Machine-learning estimates, not calculations

zinc-blende CdTe (space group F-43m), single I atom replacing Te adjacent to K at an interstitial site
functional: ML-estimated HSE06
remark: shallow levels aren't counted
transition level above valence band (+2/0): 1.45 eV

sapphire (Al2O3), Be on Al's site next to F on O's site
functional: surrogate HSE06
remark: shallow levels aren't counted
ε(0/-2) referenced to the valence band edge: 7.96 eV